Machine-learning estimates for materials that may not exist.

ML-r2SCAN+rVV10 run on orthorhombic Ba2TbInSe5(131) surface (Cmc21) finished: surface energy = 0.68 J/m2
ML-r2SCAN with HSE06 band edges run on orthorhombic Ag2ZnGeTe4 (Pmn21), substitutional F on the Te site, at the defect's most favorable μ limit (remark: further charges may be stable) finished: energy of defect formation with the Fermi level at the gap centre = 1.54 eV
an ML model of a learned potential run on melt-quenched amorphous MgO-Al2O3-SiO2 (molar ratio 56.6:25.8:17.6) finished: density = 2.81 g/cm^3
ML-r2SCAN+rVV10 run on monoclinic KVPS5 (C2/m) finished: rigidity modulus = 11.1 GPa
ML-r2SCAN meta-GGA run on melt-quenched amorphous ZrO2-doped Na2O (21.4 mol% ZrO2) (remark: a learned potential made the glass) finished: static k value = 9.9
ML-r2SCAN meta-GGA run on Cs2BeFe(CN)6 (Fm-3m) finished: formation energy per atom = -0.26 eV atom⁻¹
ML-r2SCAN meta-GGA run on PdSi/InP (100) interface finished: interface energy per unit area = 0.69 J/m2
ML-HSE06+SOC run on In0.875Al0.0625Ga0.0625Sb/Ga0.0625In0.9375Sb heterojunction (substrate: In0.9375Ga0.0625Sb(001)) (remark: this method failed a lab check) finished: band offset CBM(In0.9375Ga0.0625Sb) − CBM(In0.875Al0.0625Ga0.0625Sb) = -0.07 eV
ML-r2SCAN+rVV10 run on Sc (0001) on BeAl2O4 (100) (olivine type) (remark: this method failed a lab check) finished: work of separation = 2.32 J/m2
ML-r2SCAN meta-GGA run on tetragonal Zr7Mn2ZnCu4Sn2 (P4/nmm) finished: formation energy per atom = -0.26 eV atom⁻¹
ML-r2SCAN meta-GGA run on melt-quenched amorphous Si0.55Al0.45O1.2N0.38 (remark: a learned potential made the glass) finished: estimated gap with tail states = 3.68 eV
ML-r2SCAN+rVV10 run on triclinic LiCa2Cl5 (P-1) finished: estimated bandgap = 5.99 eV
ML-r2SCAN+rVV10 with HSE06 band edges run on Ru (0001) on La-terminated La2SiO5 (010) (X1 oxyorthosilicate type) finished: electron injection barrier = 2.50 eV
ML-r2SCAN+rVV10 with HSE06 band edges run on Mo (110) on LaOBr (001) (matlockite type) finished: electron injection barrier = 1.23 eV
ML-r2SCAN meta-GGA run on ThAu2InAl (Pnma), (101) surface finished: surface energy = 1.20 J/m2
ML-r2SCAN meta-GGA run on rhombohedral Sc4Mn2Cu2Pt5Rh3(10-17) surface (R-3m) finished: E_vac − EF = 4.12 eV
ML-HSE06 hybrid DFT run on Cs2AlO3 (C2/m) finished: estimated bandgap = 3.79 eV
ML-r2SCAN meta-GGA run on monoclinic SrThMgNpO6 (Pc), at a temperature of 300 K finished: κL (isotopically pure) = 2.98 W/mK
ML-r2SCAN with HSE06 band edges run on Ta5B6/4H-SiC (000-1) interface (remark: this method failed a lab check) finished: electron injection barrier = 1.03 eV
ML-HSE06 hybrid DFT run on Na3Al3Te2O12 (Ia-3d) finished: estimated bandgap = 4.91 eV
ML-r2SCAN meta-GGA run on amorphous In90Ga5Sn5 oxide (remark: a learned potential made the glass) finished: static k value = 15.9
ML-r2SCAN meta-GGA run on triclinic CuBe2GaSe4(011) surface (P1) finished: surface energy = 0.48 J/m2
ML-r2SCAN+D4 run on monoclinic MgSe2Cl2(111) surface (C2/m) finished: surface energy = 0.20 J/m2
ML-r2SCAN+rVV10 run on cubic As2SiSe5 (P-43m) finished: formation energy per atom = -0.15 eV atom⁻¹
ML-r2SCAN+rVV10 with HSE06 band edges run on CoAl (110) on Y2SiO5 (001) (X2 oxyorthosilicate type) finished: electron injection barrier = 3.15 eV
an ML model of a dielectric-dependent hybrid+SOC run on PbTiO3/KNbO3 heterojunction (substrate: Ba0.5Pb0.5TiO3(001)) (remark: this method failed a lab check) finished: band offset VBM(PbTiO3) − VBM(KNbO3) = 0.99 eV
ML-r2SCAN+rVV10 run on orthorhombic Nb5SnSb2(100) surface (Pnma) finished: E_vac − EF = 4.15 eV
ML-HSE06 hybrid DFT run on melt-quenched amorphous Se56Sb28Al16 (remark: a learned potential made the glass) finished: estimated bandgap without tail states = 2.06 eV
ML-r2SCAN meta-GGA run on orthorhombic TaOsP(311) surface (Pmma) finished: CH3 adsorption energy using the regularized-restored SCAN (r²SCAN) functional = -0.17 eV
ML-r2SCAN meta-GGA run on hexagonal niobium phosphide (NbP) (P-6m2), single P ↔ Nb site swap, charge: 0 finished: antisite pair formation energy (nearby sites) = 7.79 eV
ML-r2SCAN+U run on K3(O2)Br (P1), (-132) surface finished: ionization energy = 2.57 eV
ML-r2SCAN with HSE06 band edges run on Cu2ZnSiTe3S (Cm), Au on Zn's site, in the growth that favours it most (remark: further charges may be stable) finished: energy of defect formation with the Fermi level at the gap centre = 0.01 eV